crystal, space group, method, bare plasma frequency ωpl [eV]
Pd-In-Al compound Pd6InAl, P4/mmm, ML-DFT (r2SCAN), 5.07